Machine-learning estimates, not calculations

Crystal & Theory & Remark & Result \\
\hline
cubic C(110) with a cubic LaP(100) overlayer & estimated r²SCAN+rVV10 & - & ideal work of separation (W$_{sep}$) 1.86 J/m2 \\
rhombohedral RbTbS$_2$(10-11) with a trigonal CaMg$_2$Sb$_2$(0001) overlayer & estimated r²SCAN+rVV10 & - & ideal work of separation (W$_{sep}$) 0.51 J/m2 \\
Fddd RuGa2(010) on P4/nmm NdOCl(001) & estimated r²SCAN+rVV10 & - & ideal work of separation (W$_{sep}$) 0.35 J/m2 \\
Fm-3m TaC(100) on I4/mmm Dy2O2Te(103) & estimated r²SCAN+rVV10 & this method failed a lab check: work of separation & ideal work of separation (W$_{sep}$) 1.17 J/m2 \\
cubic CuBr(110) with a cubic YNi$_2$(110) overlayer & estimated r²SCAN+rVV10 & this method failed a lab check: work of separation & ideal work of separation (W$_{sep}$) 2.06 J/m2 \\
K(110) on HfO2(101) (tetragonal zirconia structure) & estimated r²SCAN+rVV10 & this method failed a lab check: a work of adhesion's change between two substrates & separation work 0.67 J/m2 \\
Pnma TiSi(001) on P63/mmc Ta4AlC3(0001) & estimated r²SCAN+rVV10 & - & ideal work of separation (W$_{sep}$) 3.91 J/m2 \\
Pm-3m AuZn(111) on P6/mmm YCo5(0001) & estimated r²SCAN+rVV10 & - & ideal work of separation (W$_{sep}$) 3.45 J/m2 \\
Pbcn W2C(111) on Pnma Sr3GeO(010) & estimated r²SCAN+rVV10 & this method failed a lab check: work of separation & ideal work of separation (W$_{sep}$) 2.01 J/m2 \\
Ni(111) deposited on Ni$_2$Si(101) & estimated r²SCAN+rVV10 & this method has passed no lab check, and failed one on pairs that react & separation work 4.28 J/m2 \\
tetragonal MoSi$_2$(101) with a cubic Fe$_3$Al(100) overlayer & estimated r²SCAN+rVV10 & - & ideal work of separation (W$_{sep}$) 4.21 J/m2 \\
Cmme Pb2OClF(001) on P63/mmc InGaO3(11-20) & estimated r²SCAN+rVV10 & - & ideal work of separation (W$_{sep}$) 0.83 J/m2 \\